Formula	Symmetry	System	Functional	Remark	(+/0) donor level below the conduction band [eV]
MgGeAs2	I-42d	Ge on As's site	ML-r²SCAN+rVV10 with HSE06 band edges	further charges may be stable	1.49
monoclinic sodium indium phosphide (Na3InP2)	P21/c	point defect P_i	ML-r²SCAN with HSE06 band edges	further charges may be stable	0.93
tetragonal CuAl3As2Se2	P-4m2	point defect Pt_Cu	ML-r²SCAN with HSE06 band edges	further charges may be stable	1.29
Tl2PoS4	Pnma	Tl on Po's site	ML-hybrid DFT (HSE06)	further charges may be stable	0.95
monoclinic calcium hafnium oxide (Ca2HfO4)	C2/m	point defect O_i	ML-r²SCAN with HSE06 band edges	further charges may be stable	4.46
Fe3Al2Si3	P-1	interstitial H	ML-r²SCAN with HSE06 band edges	further charges may be stable	0.32
monoclinic magnesium zinc selenide (MgZnSe2)	Cm	point defect Al_Zn	ML-hybrid DFT (HSE06)	further charges may be stable	0.01
wurtzite BSb	-	point defect Sn_Sb	ML-hybrid DFT (HSE06)	further charges may be stable	1.53
orthorhombic Sr2AlN2Cl	Pnma	point defect V_Cl	ML-DD-RSH-CAM	further charges may be stable	1.64
orthorhombic BaCuScTe2Se	Cmcm	point defect F_Te	ML-r²SCAN+rVV10 with HSE06 band edges	further charges may be stable	0.03
Ti3O3N2	Cmcm	O on N's site	ML-hybrid DFT (HSE06)	further charges may be stable	0.00
tetragonal scandium tantalum oxide (ScTaO4)	I41md	point defect Ta_Sc	ML-hybrid DFT (HSE06)	further charges may be stable	0.61